Learned estimates of DFT results for real and hypothetical materials (not calculations):

Within ML-r2SCAN+U and HSE06, monoclinic LaY7Ni4F32 in Cm is found to have an εs of 8.
Within ML-r2SCAN+rVV10, Fm-3m La(111) on Pm-3m ZrRh3(110), fit 2 (remark: this method failed a lab check) is found to have a work per unit area to separate the interface into two free surfaces of 4.1 J/m2.
AgGaSe2(110) [I-42d] covered by In(101) [I4/mmm] was studied in ML-r2SCAN+rVV10 with HSE06 band edges (remark: this method failed a lab check), where its n-type barrier height equals 0.4 eV.
Within ML-r2SCAN+U, monoclinic Mn3O5F in P2/m is found to have a compression modulus of 192 GPa.
orthorhombic NiIn2O4 in Imma was studied in ML-r2SCAN meta-GGA, where its εs equals 11.
the a-HfO2/Sc3Ir interface was studied in ML-r2SCAN meta-GGA (remark: a learned potential made the glass; this method failed a lab check), where its effective work function equals 3.3 eV.
Within ML-r2SCAN+rVV10 with HSE06 band edges, a missing Zn atom in tetragonal ZnSnP2 (zinc tin phosphide) in I-42d (Δμ at the growth limit of lowest defect ΔHf) (remark: further charges may be stable) is found to have an energy of defect formation with the Fermi level at the gap centre of 1.8 eV.
Within ML-r2SCAN meta-GGA, a dilute solid solution of rhodium in cubic Al (aluminum) in Fm-3m is found to have an impurity solution energy relative to its pure element of -2.2 eV.
Within ML-HSE06 hybrid DFT, Y8P4Se3 in C2/m is found to have a predicted energy gap of 0.0 eV.
Within ML-r2SCAN+rVV10, monoclinic Ba3GdBi3PbS10 in P21 (evaluated at temperature T = 300 K) is found to have an isotopically pure lattice thermal conductivity of 0.9 W m-1 K-1.
Within ML-r2SCAN meta-GGA, trigonal LaNb7O19 in P321 is found to have a high-frequency dielectric constant of 5.9.
monoclinic Cu2CaRu2S6·8H2O in C2/c was studied in ML-r2SCAN+rVV10, where its electron effective mass m* equals 6 m0.
As33Ge11Si46Se10 glass was studied in ML-HSE06 hybrid DFT (remark: a learned potential made the glass), where its predicted Eg (without band tails) equals 1.9 eV.
Within ML-r2SCAN meta-GGA, Ga3AlN4 in Cm is found to have a mean linear CTE at 300 K of 4 ppm/°C.
Within an ML model of a dielectric-dependent hybrid + SOC, the β-(InxGa1−x)2O3 (x = 0.125)–β-Al0.25In0.5Ga1.25O3 heterointerface on β-Al1.25In0.25Ga0.5O3(001) (remark: this method failed a lab check) is found to have a conduction band offset (β-Al0.25In0.5Ga1.25O3 relative to β-In0.25Ga1.75O3) of 0.0 eV.
CuGd4O8H3 in R-3m was studied in ML-r2SCAN meta-GGA, where its high-frequency dielectric constant equals 4.1.
Within ML-r2SCAN meta-GGA, Ir8Pt2Sn in C2/m is found to have a heat of formation of 0.0 eV atom⁻¹.
Li2Sr2Si5O13 in P-1 (temperature: 300) was studied in ML-r2SCAN meta-GGA, where its Tr(κL)/3 of the isotopically pure material at 300 K (BTE, r2SCAN functional) equals 1.7 W m-1 K-1.
Within ML-HSE06 hybrid DFT, triclinic La2UNiWO10 in P-1 is found to have an εs of 19.
Within ML-r2SCAN+rVV10, RbSr2BiO5 in P21/c is found to have a predicted energy gap of 2.0 eV.
amorphous Ga16Se84 was studied in ML-HSE06 hybrid DFT (remark: a learned potential made the glass), where its predicted Eg (without band tails) equals 1.9 eV.
monoclinic Cs2YScTe4 in P2/m was studied in ML-r2SCAN and r2SCAN+rVV10, where its εs equals 13.
Within ML-r2SCAN meta-GGA, 90.1ZrO2–9.9Ta2O5 glass (mol%) (remark: a learned potential made the glass) is found to have a static dielectric constant ε0 of 23.
Within ML-r2SCAN with HSE06 band edges, InBi/AlGaN2(000-1) (remark: this method failed a lab check) is found to have an n-type barrier height of 2.8 eV.
Ru2B3/ZnO(000-1) was studied in ML-r2SCAN with HSE06 band edges (remark: this method failed a lab check), where its n-type barrier height equals 0.0 eV.
a RuP2(101) [Pnnm]/MgS(100) [Fm-3m] stack was studied in ML-r2SCAN+rVV10 with HSE06 band edges, where its valence band offset (RuP2 relative to MgS) equals 1.6 eV.
Ia-3 Mg3P2(110) on Fd-3m ZnGa2O4(110) was studied in ML-r2SCAN+rVV10 with HSE06 band edges, where its valence band offset (Mg3P2 relative to ZnGa2O4) equals 2.4 eV.
orthorhombic CsSeO2F in Pnma was studied in ML-r2SCAN+rVV10, where its compression modulus equals 20 GPa.
A H interstitial in orthorhombic YScW3O12 in Pna21 was studied in ML-r2SCAN with HSE06 band edges (remark: further charges may be stable), where its (0/−1) acceptor level above the valence band equals 4.8 eV.
Within ML-r2SCAN+rVV10, amorphous Sn85Zr15 oxide (remark: a learned potential made the glass) is found to have a formation energy of -2.0 eV atom⁻¹.
cubic Ba4Ti3Mn4Si2SnO24 in Fm-3m was studied in ML-HSE06 hybrid DFT, where its predicted energy gap equals 2.8 eV.
The (321) surface of La12Ru6In in Im-3 was studied in ML-r2SCAN meta-GGA, where its surface energy equals 0.8 J/m2.